Throughout this document, values are a machine-learned model's estimates of what the named functional would produce, not calculations or measurements. Some random noise has been added.

Note on the complex formed when interstitial tantalum joins a vacancy whose nearest neighbours include two Mg in Ge (remark: all defects neutral): incremental interstitial binding energy with ML-HSE06 is 2.2 eV.
We report the ML-r2SCAN impurity-modified work of separation for the Rh(111)/IrO2(110) (rutile structure) stack with an amount of hydrogen equivalent to 0.40 ML between the layers (remark: not checked against measurements) as about 1.1 J m-2.
With the ML-r2SCAN functional, the bulk-to-interface segregation energy for tellurium occupying one Si site at the interface between HfSi and SiGe(001) (remark: an idealized interface) works out to -2.3 eV.
If ML-HSE06 is used for a nearest-neighbor Ag_Hf–Zr_i pair in o-hafnium dioxide (Pca21, #29), the resulting binding energy of the complex (neutral defects, positive if bound) is about 9.30 eV.
Estimated segregation energy (energy change on moving the dopant from inside the semiconductor to its most stable interface site) for an interstitial cobalt atom at the a-Tm0.9Zn0.1O1.45/Ge(001) interface (remark: an idealized interface; a learned potential made the glass) (ML-r2SCAN): -2.81 eV.
For reference, the ML-r2SCAN solute segregation energy (energy with the dopant at its preferred interface site less that with it in the semiconductor) for one nitrogen atom in place of a host Si atom at the boundary between Si(001) and a film of WSi2 (MoSi2 type) (remark: an idealized interface) is -1.17 eV.
Turning to an interface between a-Lu0.8Ti0.2O1.6 and Si(001) containing substitutional gallium on the Si site (remark: an idealized interface; a learned potential made the glass), the ML-r2SCAN segregation energy (minimum dopant energy over interface sites minus its energy within the semiconductor) amounts to 0.5 eV.
Our ML-HSE06 estimate of the binding energy (neutral pair from neutral constituents, energy cost of separating the pair) for a pair made of a substitutional Mo dopant and a substitutional Mo dopant (MoGe–MoGe) in germanium is 1.6 eV.
Next is the CuZn(110)/Sr2TiO4(001) (K2NiF4 structure) stack with 11.1 oxygen atoms per square nanometre between the layers (remark: this method failed a lab check: a work of adhesion's change between two substrates), where ML-r2SCAN+rVV10 puts the relaxed work of separation (impurity left on the energetically preferred surface) at about 1.2 J m-2.
For PdSn3 (relaxed from COD 1536193) on Si(110) with the hydrogen interstitial at the interface (remark: an idealized interface), the segregation energy at the ML-r2SCAN level of theory is -1.05 eV.
The relaxed work of separation (cost per unit area of detaching the film, with the impurity on the more favourable face) that ML-r2SCAN assigns to MgO(110) (rock salt structure) covered first with 0.50 ML of fluorine and then with Ru(0001) (remark: not checked against measurements) is about 1.96 J m-2.
In the ML-HSE06 description of the Ti-vacancy pair (Ti_Sn–V_O) in rutile tin dioxide (P4_2/mnm), the E_bind (energy cost of separating the pair) for neutral pair from neutral constituents is 0.1 eV.
